Machine-learning estimates, not calculations

WSi-ended W₅Si₃(110) covered by Pb(111) was studied in ML-estimated r2SCAN+rVV10 (remark: this method has passed no lab check, and failed one on pairs that react), where its work of separation W_sep equals 2.12 J/m2.
Within ML-estimated r2SCAN+rVV10, orthorhombic BaCeO₃(010) deposited on cubic CaTe(100) is found to have a work of separation W_sep of 0.94 J/m2.
Pm-3m RuAl(110) on Fd-3m Bi2Sn2O7(110) was studied in ML-estimated r2SCAN+rVV10 (remark: this method failed a lab check: work of separation), where its work of separation W_sep equals 1.58 J/m2.
tetragonal MnIr(110) deposited on cubic BeSe(110) was studied in ML-estimated r2SCAN+rVV10 (remark: this method failed a lab check: work of separation), where its work of separation W_sep equals 1.68 J/m2.
Within ML-estimated r2SCAN+rVV10, FeSi-type PdGa(100) deposited on orthorhombic CoAsS(010) (remark: this method failed a lab check: work of separation) is found to have a work of separation W_sep of 1.28 J/m2.
Within ML-estimated r2SCAN+rVV10, I4/mmm Ca4Bi2O(001) on I4/mmm Cs2HgO2(001) is found to have a work of separation W_sep of 0.23 J/m2.
tetragonal NbTe₄(100) deposited on hexagonal Ru(0001) was studied in ML-estimated r2SCAN+rVV10, where its work of separation W_sep equals 1.8 J/m2.
Within ML-estimated r2SCAN+rVV10, D03 LaMg₃(110) deposited on cubic CdS(110) (remark: this method failed a lab check: work of separation) is found to have a work of separation W_sep of 1.61 J/m2.
tetragonal Mo₂N(101) deposited on rhombohedral RbTbSe₂(101̄4) was studied in ML-estimated r2SCAN+rVV10 (remark: this method failed a lab check: work of separation), where its work of separation W_sep equals 1.8 J/m2.
zinc blende-type SiC(110) covered by Ir(001) was studied in ML-estimated r2SCAN+rVV10 (remark: this method failed its lab check), where its work of separation W_sep equals 4.43 J/m2.
R-3m NaLuS2(10-14) on Pa-3 PtP2(100) was studied in ML-estimated r2SCAN+rVV10, where its work of separation W_sep equals 0.83 J/m2.
orthorhombic PtGe₂(010) deposited on rhombohedral B₁₃C₂(0001) was studied in ML-estimated r2SCAN+rVV10, where its work of separation W_sep equals 2.42 J/m2.